Rough figures, taken from calculations and perturbed at random

ferroelectric orthorhombic HfO2, Y_Hf-Zr_Hf complex
functional: approximate HSE06
+1/0 level, VBM-referenced: 0.42 eV